crystal  symmetry  functional  magnetic moment [μB/atom]
silver metatitanate  No. 19  ML-PBEsol  0.00